# Values estimated by a neural network (not simulated directly)

Compound; Symmetry; Functional; Remark; Result
ZrGa3Te3I7; P3m1; ML-r2SCAN+rVV10; -; shear modulus 9.1 GPa
gallium arsenide/MgSe0.1875S0.8125 heterojunction, pseudomorphic on InP(001); -; ML-HSE06 + spin-orbit coupling; this method failed a lab check; electron barrier from the first layer into the second 0.86 eV
amorphous Si-Zr-Al-O (cation ratio Si:Zr:Al = 69:21:10); -; ML-r2SCAN; a learned potential made the glass; static dielectric constant 6.06
thallium scandium tungsten oxide (TlScW2O8); Pnma; ML-r2SCAN; -; bulk modulus 40.2 GPa